Estimates, from a fitted model

KTlO2 possesses an ML-estimated band gap of 2.44 eV. We take the ML-estimated direct gap of Sr2BiNbO6 to be 2.86 electronvolts.